1. glassy Zr-Ta-Ti-O (cation ratio Zr:Ta:Ti = 38:34:28): ML-r2SCAN+rVV10 (remark: a learned potential made the glass) Young's modulus 115 GPa
2. glassy Te-Ag-Ga (40 at.% Ag and 4 at.% Ga, balance Te): ML-r2SCAN+rVV10 (remark: a learned potential made the glass) Young's modulus 34.3 GPa
3. glassy Te-Ge-Ga (16 at.% Ge and 11 at.% Ga, balance Te): ML-r2SCAN+rVV10 (remark: a learned potential made the glass) Young's modulus 21.8 GPa
4. glassy S-Sn-Ge (20 at.% Sn and 16 at.% Ge, balance S): ML-r2SCAN+rVV10 (remark: a learned potential made the glass) Young's modulus 21.3 GPa
5. a-Ca-B-Ga (28 at.% B and 6 at.% Ga, balance Ca): ML-r2SCAN meta-GGA (remark: a learned potential made the glass; the modulus is about 15% above a fully relaxed glass's) Young's modulus 23.9 GPa
6. glassy Hf-Lu-La-Si-O (cation ratio Hf:Lu:La:Si = 41:28:17:14): ML-r2SCAN+rVV10 (remark: a learned potential made the glass) Young's modulus 112 GPa
7. amorphous Zr45Ba36La19 oxide: ML-r2SCAN+rVV10 (remark: a learned potential made the glass) Young's modulus 71 GPa
8. glassy La-Si-Zr-O (cation ratio La:Si:Zr = 52:26:22): ML-r2SCAN+rVV10 (remark: a learned potential made the glass) Young's modulus 88 GPa
9. a-Zr-Al-B (18 at.% Al and 6 at.% B, balance Zr): ML-r2SCAN meta-GGA (remark: a learned potential made the glass; the modulus is about 15% above a fully relaxed glass's) Young's modulus 85 GPa
10. glassy Ge-Si-Ca-O (cation ratio Ge:Si:Ca = 61:23:16): ML-r2SCAN+rVV10 (remark: a learned potential made the glass) Young's modulus 58 GPa
11. amorphous B53La25Si22 oxynitride with 13% N: ML-r2SCAN+rVV10 (remark: a learned potential made the glass) Young's modulus 66 GPa
12. glassy Y-Si-O (cation ratio Y:Si = 52:48): ML-r2SCAN+rVV10 (remark: a learned potential made the glass) Young's modulus 95 GPa